Estimates, from a fitted model

Columns: ML-estimated bandgap [electron-volts]; ML-estimated shear modulus [GPa]; ML-estimated Debye temperature [K]; ML-estimated total thermal conductivity [W/mK]
TlPPbO4, 3.7 18 210 1.2
Re$_{2}$TeC$_{10}$I$_{2}$O$_{10}$, 2.5 9 180 3.2
Eu$_{1.2}$La$_{0.8}$MnGe$_{2}$S$_{6}$O, 2.4 24 260 1.1
FeSCl, 1.6 19 260 4.9
V0.01Tm0.99CrO3, 3.1 110 520 4.3
O$_{15}$Ge$_{26}$, 1.5 26 310 6.9
As$_{0.98}$Tl$_{0.02}$S (C2/c), 2.2 7.5 170 1.5
Ba3AlSb3, 0.8 18 180 0.8